Properties predicted by machine learning for possibly hypothetical materials (not calculations):

Within ML-r2SCAN meta-GGA, SrPt(SO4)2 [P1, no. 1] is found to have a formation energy of -1.68 eV/atom.

Within ML-r2SCAN meta-GGA, Co2Cu2NiPt [I4/mmm, no. 139] is found to have an unscreened plasma frequency of 5.90 eV.

Within ML-r2SCAN with hybrid band edges, the a-Zr0.6Pr0.4O1.8/Ge interface (remark: a learned potential made the glass; this method failed a lab check; 4f levels left out) is found to have a conduction band offset ΔE_c (positive if lower in Ge) of 2.50 eV.

1T-TaS2/ZrS3 monolayer was studied in ML-r2SCAN+rVV10, where its W_ad (unrelaxed) equals 0.28 J m-2.

Within ML-r2SCAN meta-GGA, La2ZnGe3 [Fmmm, no. 69] is found to have a formation energy of -0.78 eV/atom.

a Ge/In0.4375Ga0.5625As0.125P0.875 heterostructure, (110) orientation, at the in-plane lattice constant of GaAs was studied in ML-HSE06 + spin-orbit coupling (remark: this method failed a lab check), where its conduction band offset ΔE_c (positive if lower in Ge) equals 0.19 eV.

Interstitial Y diffusion in YS2 [I4/mcm, no. 140] (ion charge: 2, path: the easiest) was studied in ML-HSE06 on a learned potential's paths, where its migration energy ΔE_m equals 0.86 eV.

LiKPdBr4 [Pmmm, no. 47] was studied in ML-HSE06 hybrid DFT, where its predicted band gap equals 2.35 eV.